Estimated by a model fitted to DFT

1. WN(0001)/cubic HfO2(111): estimated r²SCAN+rVV10 (remark: this method failed a lab check: work of separation) work of separation per unit area 2.4 J m⁻²
2. Pd2Si(11-21)/Pt(111): estimated r²SCAN+rVV10 work of separation per unit area 3.9 J m⁻²
3. P6/mmm LaCu2(10-11) on Fm-3m TiC(100): estimated r²SCAN+rVV10 work of separation per unit area 2.2 J m⁻²
4. TaMoN(001)/Ti8C5(01-12): estimated r²SCAN+rVV10 work of separation per unit area 4.2 J m⁻²